Surrogate-model predictions

crystal & space group & case & theory & result \\
\hline
monoclinic HfO2 & P21/c & Sc substituting for Hf and Ta substituting for Hf on neighbouring sites & estimated HSE06 & binding energy (positive if they attract) (Fermi level at the conduction band's bottom) -0.15 eV \\
silicon & - & nearest-neighbor pair of a Na_i interstitial and substitutional S on the Si sublattice & surrogate HSE06 & stabilization energy of the pair in S_Si(+1) + Na_i(+1) → S_Si–Na_i(+2) -0.14 eV \\
4H-SiC & - & Se at a site normally held by C as a nearest neighbour of B substituting for Si & ML-predicted HSE06 & binding energy at E_F = the valence band's top 1.92 eV \\
β-Ga2O3 & C2/m & interstitial O directly beside the P-on-O substitution & estimated HSE06 & charge-neutral pair binding energy 1.61 eV \\
alpha-Al2O3 & - & S on O's site next to a vacancy of Al & ML-HSE06 & energy gain upon S_O(+3) + v_Al(+2) → S_O–v_Al(+5) 6.35 eV \\
ZB InP & - & B on In's site next to Be on In's site & ML-predicted HSE06 & fixed-charge binding energy (q = -1) -0.16 eV \\
wurtzite GaN & - & K interstitial as a nearest neighbour of substitutional O on the N site & ML-HSE06 & binding energy of the neutral pair -0.16 eV \\
Cu2O & Pn-3m & nearest-neighbor pair of substitutional lithium on the copper sublattice and a Fe_Cu substitution & ML-estimated HSE06 & binding energy (positive if they attract) (Fe_Cu(+1) + Li_Cu(0) → Fe_Cu–Li_Cu(+1)) 0.19 eV \\